Compound; Symmetry; Method; Unscreened plasma frequency [eV]
Sc2RuAl4Si2; I4/mmm; ML-DFT-r2SCAN; 3.5
trigonal Ni2Ga2Sb; P3m1; ML-DFT-r2SCAN; 5.5
tetragonal Sr7Ru8O24; P4/mmm; ML-DFT-r2SCAN; 2.5
monoclinic Y2Ir2In; C2/m; ML-DFT-r2SCAN; 2.8
hexagonal Ca2Pd2SbAs; P-6m2; ML-DFT-r2SCAN; 4.3
Ca8Pd3V2; P3m1; ML-DFT-r2SCAN; 1.7
orthorhombic La3In4Ga4Si2Ir; Immm; ML-DFT-r2SCAN; 3.4
rhombohedral Th4Ge3S; R-3m; ML-r2SCAN+rVV10; 3.2